ML-r2SCAN+rVV10 with HSE06 band edges predicts that NbN (100)/1L TiS3 (remark: this method failed a lab check) has a Schottky barrier to the conduction band of 0.1 eV.
ML-r2SCAN+rVV10 with HSE06 band edges gives Ta (111)/1L SnS2 (remark: this method failed a lab check) a Schottky barrier to the conduction band of 0.8 eV.
ML-r2SCAN+rVV10 with HSE06 band edges gives ZrSiSe/1L MoS2 (remark: this method failed a lab check) a Schottky barrier to the conduction band of 0.8 eV.
ML-r2SCAN+rVV10 with HSE06 band edges gives Os (0001)/1L PbI2 (remark: this method failed a lab check) a Schottky barrier to the conduction band of 0.2 eV.
ML-r2SCAN+rVV10 with HSE06 band edges predicts that monolayer BiOI on Ag(110) (remark: this method failed a lab check) has a Schottky barrier to the conduction band of -0.6 eV.
ML-r2SCAN+rVV10 with HSE06 band edges predicts that NiAl (110)/1L α-In2Se3 (tetrahedral In down) (remark: this method failed a lab check) has a Schottky barrier to the conduction band of 0.6 eV.
ML-r2SCAN+rVV10 with HSE06 band edges gives VN (100)/1L PtSe2 (remark: this method failed a lab check) a Schottky barrier to the conduction band of 0.5 eV.
ML-r2SCAN+rVV10 with HSE06 band edges gives VN (100)/1L PdS2 (remark: this method failed a lab check) a Schottky barrier to the conduction band of 0.4 eV.